Rough figures, taken from calculations and perturbed at random

approximate HSE06 run on α-quartz SiO2, nearest-neighbor pair of interstitial O and Zr in place of one Si atom finished: binding energy for E_F pinned at the valence band's top = 1.83 eV
approximate HSE06 run on monoclinic ZrO2, Ga on the Zr site paired with an extra, interstitial F atom (remark: the host may rearrange around F_i(0); F_i can rearrange into a lower defect) finished: binding energy (positive if they attract) (Ga_Zr(0) + F_i(0) → Ga_Zr–F_i(0)) = 2.05 eV
approximate HSE06 run on wurtzite AlN, nearest-neighbor pair of Li on the Al site and a C atom occupying a N site (remark: C_N–Li_Al(+3) can rearrange into a lower defect; C_N–Li_Al(+2) has rearranged away from the named sites; C_N–Li_Al can rearrange into a lower defect) finished: thermodynamic charge transition level (+3/+2) from the valence band = 0.81 eV
approximate HSE06 run on polar orthorhombic HfO2, Ta on Hf's site next to Zr on Hf's site finished: ε(-1/-3) − E_V = 4.84 eV